PuCoO3 [Pnma, no. 62]
functional: ML-r2SCAN+U
hole mass: 4.6 m_e

Cs2Tl2CdCl6 [C2/m, no. 12]
functional: ML-r2SCAN+rVV10
hole mass: 1.97 m_e

CaSiTe2 [P4/mmm, no. 123]
functional: ML-r2SCAN+rVV10
hole mass: 0.139 m_e

AgUO2(KO4)·4H2O [P4/n]
functional: ML-r2SCAN+rVV10
hole mass: 12.4 m_e

K2HgAuCl6 [C2/m, no. 12]
functional: ML-r2SCAN+rVV10
hole mass: 4.2 m_e

GeAs3N8 [P-1, no. 2]
functional: ML-DFT-r2SCAN
hole mass: 2.50 m_e

ZrTi15O32 [I-4m2, no. 119]
functional: ML-DFT-r2SCAN
hole mass: 3.8 m_e

MgNiZrO4 [P21/c]
functional: ML-r2SCAN+U+rVV10
hole mass: 3.22 m_e